Estimates, from a fitted model

# ML-estimated band-gap energy [eV]; ML-estimated bulk modulus [GPa]; ML-estimated θ_D [K]; ML-estimated average volume per atom [Å³]
Na1.8Li0.2SrGeS4, 3.77 35.3 290 22.9
Cl6 N3 S1 Te2, 2.79 11.8 150 25.5
Gd1.4Sc0.6Se3, 1.02 70 240 24.5
Gd0.77In1.23Se3, 1.30 54 210 26.0
GeBi2O4.5S0.5, 2.81 60 280 15.42
Ce0.95Pr0.05O2, 3.17 204 450 13.34
Li0.1Na0.9SbSe2, 1.27 25.0 190 26.5
rhombohedral Cs1 S2 Y1 (No. 166), 3.89 46.0 270 28.7
Cd0.98Co0.02O, 2.47 149 340 12.98
LiYHgS3, 2.85 50 230 22.0
Na5GeAs1.8Sb1.2, 0.97 26.3 240 26.1
Co4 Fe1 O5, 2.72 171 480 9.86
Mn0.02TePb0.98, 0.33 40.8 170 33.0
Y0.7Lu0.3N, 1.66 181 540 14.12
Mg0.24Fe0.76O, 1.83 151 530 10.01
Br6 K4 Pb1, 3.85 13.3 140 35.0
Cu4 Gd4 K2 S9, 1.94 56 270 21.4
Al1 P2 Rb3, 1.58 20.4 180 33.0
Si0.95Ge0.05O2, 8.18 43.5 570 12.86
tetragonal Cd4 Na1 O12 P3 (No. 122), 4.72 95 400 12.38
ZnWO3, 1.38 188 420 10.87
hexagonal ordered BaAgAs0.5Sb0.5 (No. 187), 0.67 46.1 220 29.2
Cu1 P2 S6 Yb1, 1.75 35.8 230 20.9
EuCu0.3Zn0.7V4O12, 1.99 84 380 13.79
O4.7Pb2Sn0.3W, 3.13 38.8 190 16.62
S1 Sc2 Te2, 0.81 46.7 260 26.1
Al0.91Ga0.09As0.56Sb0.44, 1.58 66 330 25.3
Ba1 O11 Ta4, 4.13 173 300 13.16
O3 Rh1 Y1, 1.83 195 470 11.33
Ca3FeS2IO10, 3.03 64 370 14.84
orthorhombic Al0.9018Y0.1002Fe0.003HO2 (No. 62), 6.52 140 830 7.80
K4 S15 Ti3, 1.78 22.5 250 24.0